Surrogate-model predictions

{"formula": "Nb2C(01−11) (anti-CdI2 type)–W(110) interface", "xc": "estimated r²SCAN+rVV10", "remark": "this method has passed no lab check, and failed one on pairs that react", "ideal work of separation [J/m2]": 4.79}
{"formula": "orthorhombic Y3Ge5(001)/tetragonal PrOCl(001)", "xc": "estimated r²SCAN+rVV10", "remark": "this method failed a lab check: work of separation", "ideal work of separation [J/m2]": 0.49}
{"formula": "LaInO3(100) (orthorhombic perovskite type)–Pt(001) interface", "xc": "estimated r²SCAN+rVV10", "remark": "this method failed a lab check: a work of adhesion's change between two substrates", "ideal work of separation [J/m2]": 1.89}
{"formula": "orthorhombic Cr3C2(100)/antiperovskite Ti3AlN(100)", "xc": "estimated r²SCAN+rVV10", "ideal work of separation [J/m2]": 4.56}
{"formula": "tetragonal Pb2ZrTiO6(110) [perovskite (100)]/cubic MgAl2O4(100)", "xc": "estimated r²SCAN+rVV10", "ideal work of separation [J/m2]": 2.41}
{"formula": "P42/mnm MoO2(100) on P21/c As2S3(010)", "xc": "estimated r²SCAN+rVV10", "remark": "this method failed a lab check: work of separation", "ideal work of separation [J/m2]": 0.27}
{"formula": "cubic PrB6(111)/hexagonal YB2(11-20)", "xc": "estimated r²SCAN+rVV10", "ideal work of separation [J/m2]": 2.4}
{"formula": "cubic AlP(111)A/scheelite CaWO4(112)", "xc": "estimated r²SCAN+rVV10", "ideal work of separation [J/m2]": 0.86}